Estimates for ideal, clean interfaces

ML-predicted r²SCAN+rVV10 gives AlB2-type ThNi2(10-10) grown on tetragonal Nb5Se4(100) a W_sep of 1.61 J m-2.
ML-predicted r²SCAN+rVV10 predicts that cubic BeSe(100) grown on 4H SiC(11-20) has a W_sep of 1.84 J m-2.
ML-predicted r²SCAN+rVV10 predicts that tetragonal TiAl(101) grown on orthorhombic Y3TaO7(110) (remark: this method failed a lab check: work of separation) has a W_sep of 1.96 J m-2.
ML-predicted r²SCAN+rVV10 gives tetragonal Mo5Ge3(110) grown on orthorhombic Rb2PtS2(011) (remark: this method failed a lab check: work of separation) a W_sep of 0.56 J m-2.
ML-predicted r²SCAN+rVV10 gives corundum-type Mg4Nb2O9(0001) grown on trigonal CaMg2Sb2(0001) a W_sep of 0.9 J m-2.
ML-predicted r²SCAN+rVV10 gives rhombohedral MgAl2Se4(0001) grown on orthorhombic AgCuS(001) a W_sep of 0.29 J m-2.
ML-predicted r²SCAN+rVV10 gives tetragonal Hf3Ge2(100) grown on B2 TbZn(110) a W_sep of 2.76 J m-2.
ML-predicted r²SCAN+rVV10 predicts that TaN(10-11) (P-6m2) grown on rhombohedral B6As(01-12) (remark: this method failed a lab check: work of separation) has a W_sep of 3.42 J m-2.
ML-predicted r²SCAN+rVV10 gives P4/mbm Nb3B2(100) on P-6m2 NbN(10-10) a W_sep of 3.44 J m-2.
ML-predicted r²SCAN+rVV10 predicts that P63/mmc NiAs(10-10) on Pm-3m Sc3InN(110) has a W_sep of 2.66 J m-2.
ML-predicted r²SCAN+rVV10 gives P63/mmc MnBi(10-10) on Im-3m Li(111) a W_sep of 1.59 J m-2.
ML-predicted r²SCAN+rVV10 gives Al(001) on W2C(111) (ζ-Fe2N structure) (remark: this method has passed no lab check, and failed one on pairs that react) a W_sep of 3.21 J m-2.
ML-predicted r²SCAN+rVV10 gives cubic SrPd2(111) grown on hexagonal MoTe2(0001) (remark: this method failed a lab check: work of separation) a W_sep of 1.12 J m-2.
ML-predicted r²SCAN+rVV10 gives bct In(101) grown on cubic Mo3Si(111) a W_sep of 3 J m-2.
ML-predicted r²SCAN+rVV10 predicts that cubic CdTe(110) grown on tetragonal NiF2(110) has a W_sep of 0.64 J m-2.
ML-predicted r²SCAN+rVV10 gives tetragonal MnIr(110) grown on body-centered cubic Nb(100) a W_sep of 4.35 J m-2.
ML-predicted r²SCAN+rVV10 predicts that CrB-type NiB(010) grown on tetragonal HfH2(112) has a W_sep of 2.73 J m-2.
ML-predicted r²SCAN+rVV10 gives B2 TbZn(100) grown on tetragonal CuAu(101) a W_sep of 3.04 J m-2.
ML-predicted r²SCAN+rVV10 predicts that Fm-3m TiC(100) on Fm-3m YH2(111) has a W_sep of 2.31 J m-2.
ML-predicted r²SCAN+rVV10 predicts that rhombohedral IrF3(10-14) grown on orthorhombic ScAlO3(100) has a W_sep of 2.97 J m-2.
ML-predicted r²SCAN+rVV10 predicts that P63/mmc Li3As(10-10) on I4/mmm Dy2O2Te(101) has a W_sep of 0.8 J m-2.
ML-predicted r²SCAN+rVV10 predicts that P42/mnm IrO2(100) on P212121 BeO2H2(001) (remark: this method failed a lab check: work of separation) has a W_sep of 2.1 J m-2.
ML-predicted r²SCAN+rVV10 predicts that tetragonal TaO2(100) grown on cubic Cs2TeBr6(111) (remark: this method failed a lab check: work of separation) has a W_sep of 0.37 J m-2.
ML-predicted r²SCAN+rVV10 gives Pm-3m TmIn3(100) on P63mc BeO(11-20) (remark: this method failed a lab check: work of separation) a W_sep of 0.95 J m-2.
ML-predicted r²SCAN+rVV10 gives F-43m GaAs(111)A on Fm-3m Li2Te(111) a W_sep of 0.54 J m-2.
ML-predicted r²SCAN+rVV10 gives P63/mmc WS2(0001) on R-3m RbHoS2(10-14) a W_sep of 0.29 J m-2.
ML-predicted r²SCAN+rVV10 gives orthorhombic BaPd(111) grown on cubic Ca(100) a W_sep of 1.21 J m-2.
ML-predicted r²SCAN+rVV10 gives R-3m Bi(01-12) on P63/mmc CuAlO2(11-20) (remark: this method failed a lab check: work of separation) a W_sep of 0.45 J m-2.
ML-predicted r²SCAN+rVV10 predicts that C49 ZrSi2(021) grown on tetragonal AlInP2(112) [zincblende (110)] (remark: this method failed a lab check: work of separation) has a W_sep of 1.36 J m-2.
ML-predicted r²SCAN+rVV10 predicts that tetragonal Ba2ZrO4(001) grown on tetragonal Ba2CaWO6(110) has a W_sep of 2.24 J m-2.
ML-predicted r²SCAN+rVV10 gives B2 SmRh(110) grown on rhombohedral Ca2AsI(10-14) (remark: this method failed a lab check: work of separation) a W_sep of 1.08 J m-2.
ML-predicted r²SCAN+rVV10 gives trigonal SiO2(10-10) grown on orthorhombic SrSnO3(010) a W_sep of 2.55 J m-2.